Estimates, from a fitted model

# ML-estimated Debye temperature [K]; ML-estimated coefficient of linear thermal expansion [10⁻⁶/K]; ML-estimated polycrystalline Young's modulus [GPa]; ML-estimated thermal conductivity [W/m·K]; ML-estimated shear modulus [GPa]
K1 Pd3 Se3 (space group P6_3/m) = 179, 24.2, 40.1, 6.0, 15.1
Co0.35Fe0.65Sn = 316, 15.3, 144, 7.5, 54
Cd1 Na2 S2 Se2 Sn1 = 185, 14.4, 25.7, 1.35, 9.6
Fe1 Li1 Sb1 = 261, 21.2, 71, 4.32, 27.9
Ge1 P1 Se3 = 195, 14.4, 36.0, 2.06, 14.4
Cu1 Li2 Mg1 = 323, 28.4, 37.2, 110, 15.3
BaSnS1.7Se0.3 (space group P2_1/c) = 197, 14.3, 46.1, 0.81, 18.5
Cd1 Fe1 Ho1 = 229, 13.1, 92, 9.0, 35.1
Br10 Lu3 Mg12 Ta3 = 226, 20.3, 58, 5.1, 22.9
Cr2 F2 O1 Sb2 Sr2 = 250, 16.3, 91, 1.99, 37.1
TaSe0.3O1.7 = 338, 7.4, 185, 4.28, 72
Bi2 In3 S2 = 138, 15.5, 32.5, 2.69, 12.3
Ca2CuTe0.45Mo0.55O6 = 470, 10.8, 151, 1.90, 58
B3 Sc1 Si2 = 814, 7.7, 286, 40.6, 120
Cd0.02Hg0.98Se = 148, 5.0, 38.3, 1.13, 14.7
Fe1 P3 Tb1 = 473, 10.2, 212, 3.82, 88